1. ordered Sc0.125Ga0.875N (space group Cm, No. 8): ML-DD-RSH-CAM with spin-orbit coupling predicted band gap E_g 3.86 eV
2. Bi2Be3Cl12 (space group Amm2, No. 38): ML-HSE predicted band gap E_g 4.49 eV
3. LiCaCoH6 (space group F-43m, No. 216): ML-r²SCAN hole mass 33 m_e
4. glassy Te66Ge27Se7: ML-r2SCAN+D3 (remark: a learned potential made the glass) predicted E_g excluding tail states 0.95 eV
5. Ge3Au (space group Pm-3n), neutral Au vacancy, Au-rich: ML-r²SCAN E_form 1.17 eV
6. Sr3Ta2O7(110) (space group I4/mmm, No. 139): ML-r²SCAN work function 2.90 eV
7. InGaP (56.25% In)/InAsP (93.75% P) heterojunction, coherently strained to (001)-oriented GaAs: ML-HSE06 + spin-orbit coupling (remark: this method failed a lab check) band offset VBM(In0.5625Ga0.4375P) − VBM(InAs0.0625P0.9375) -0.21 eV
8. Y8P3BiTe4 (space group R-3m, No. 166): ML-r2SCAN+rVV10 Drude plasma energy ħΩ_p 3.19 eV